Learned estimates of DFT results for known or invented materials (not simulated directly).

Y2Mg3P4 [P3m1, no. 156]
functional: ML-r2SCAN+rVV10
average volume per atom: 21.7 Å3/atom

Nd4InSe3 [Amm2, no. 38]
functional: ML-r²SCAN
average volume per atom: 27.9 Å3/atom

Ca12W3MoO28 [P1]
functional: ML-r²SCAN
average volume per atom: 12.8 Å3/atom

Zn2Bi5Ru3O10 [P4/m, no. 83]
functional: ML-r²SCAN
average volume per atom: 15.1 Å3/atom

Cs4RbNa3Cl8 [R-3m, no. 166]
functional: ML-r2SCAN+rVV10
average volume per atom: 32.6 Å3/atom

Mg2CuPPd3Pt2 [Cmcm, no. 63]
functional: ML-r²SCAN
average volume per atom: 14.9 Å3/atom

Mg3MnAl3Ru [Cmmm, no. 65]
functional: ML-r²SCAN
average volume per atom: 16.8 Å3/atom

KAg2ScCl6 [R3]
functional: ML-r2SCAN+rVV10
average volume per atom: 24.9 Å3/atom

RbU2O6 [P4mm]
functional: ML-r2SCAN+U
average volume per atom: 17.7 Å3/atom

TiRuCuIn [Cmcm, no. 63]
functional: ML-r²SCAN
average volume per atom: 15.3 Å3/atom

Cd3IrRh2Al3 [P-62m]
functional: ML-r²SCAN
average volume per atom: 16.2 Å3/atom

Mg2ScNb10Mo5 [Cmmm]
functional: ML-r²SCAN
average volume per atom: 17.9 Å3/atom

TiCa2La [R-3m, no. 166]
functional: ML-r²SCAN
average volume per atom: 35.5 Å3/atom

Nb3CoSi [P213, no. 198]
functional: ML-GGA-PBEsol
average volume per atom: 15.1 Å3/atom

Cs4Th2Sc4Cu2Se13 [Cmcm, no. 63]
functional: ML-r2SCAN+rVV10
average volume per atom: 27.9 Å3/atom

BaCoN [P4/mmm, no. 123]
functional: ML-r²SCAN
average volume per atom: 20.0 Å3/atom

C7H13N3 [P-1, no. 2]
functional: ML-r2SCAN+rVV10
average volume per atom: 8.00 Å3/atom

Rb2CaSnSe4 [P2/m, no. 10]
functional: ML-r2SCAN+rVV10
average volume per atom: 29.9 Å3/atom

LiTl8Ag7O16 [P3, no. 143]
functional: ML-r²SCAN
average volume per atom: 15.1 Å3/atom

Hf2Y3Ni [R-3m]
functional: ML-r²SCAN
average volume per atom: 24.8 Å3/atom

Se22H32Na2S16 [P-1, no. 2]
functional: ML-r2SCAN+rVV10
average volume per atom: 18.0 Å3/atom

NiYCu3 [P-1]
functional: ML-r²SCAN
average volume per atom: 14.8 Å3/atom

CuAgInAlTe4 [I-4, no. 82]
functional: ML-r²SCAN
average volume per atom: 30.6 Å3/atom

NdCuGa3 [I4mm]
functional: ML-r²SCAN
average volume per atom: 18.3 Å3/atom

CdH15C15I2N7 [Ibca, no. 73]
functional: ML-r2SCAN+rVV10
average volume per atom: 12.3 Å3/atom

CoMn(SiO3)2 [P-6m2, no. 187]
functional: ML-r2SCAN+U
average volume per atom: 11.3 Å3/atom

Mg4YPd5 [P4/mmm, no. 123]
functional: ML-r²SCAN
average volume per atom: 17.1 Å3/atom

Mg14In7Ge18 [Pc]
functional: ML-r²SCAN
average volume per atom: 22.1 Å3/atom

Ba7Ru6O21 [R3, no. 146]
functional: ML-r²SCAN
average volume per atom: 14.4 Å3/atom

CaSi(CrO4)F4 [I-4]
functional: ML-HSE
average volume per atom: 14.3 Å3/atom

Sc2CaSiC2 [P63/mmc, no. 194]
functional: ML-r²SCAN
average volume per atom: 16.7 Å3/atom

Rb2RuAgH6 [P-3m1, no. 164]
functional: ML-r²SCAN
average volume per atom: 16.3 Å3/atom